Formula  Symmetry  Method  Static dielectric constant
rhombohedral BiAuO2  R-3m  ML-r2SCAN+U and HSE06  22